Surrogate-model predictions

Q: What does estimated HSE06 hybrid DFT give for P on Hf's site next to interstitial O in monoclinic HfO2 (P21/c) (remark: shallow levels aren't counted)?
A: The transition level ε(2+/3+) measured from the VBM is 0.71 eV.